Estimates, from a fitted model

# ML-estimated dielectric constant ε_∞; ML-estimated Young's modulus [GPa]; ML-estimated fundamental band gap [electronvolts]; ML-estimated formation enthalpy [eV/atom]; ML-estimated characteristic Debye temperature [kelvins]
Nb2NiS5, 23 79 0.28 -1.00 300
TaTiBr5Cl4, 4.0 16 2.17 -1.35 127
Ca3As2O8, 3.2 110 5.40 -2.61 449
tungsten(IV) chloride (WCl4), 4.6 27 1.50 -0.94 163
RbAuS2, 5.3 24 1.84 -0.62 144
MnBi0.19Sb1.81Te4, 30 43 0.18 -0.25 165
KC3, 2.8 32 3.93 0.11 282
Dy2MnFeO6 (P21/c), 5.2 190 1.28 -2.94 442